# Estimates from a network trained on simulations for materials that may not exist (not calculations)

Be₁₅Zr₁₆O₄₅(TeO₃) (space group P1, triclinic), (011) surface | ML-r2SCAN | surface energy σ: 1.26 J/m^2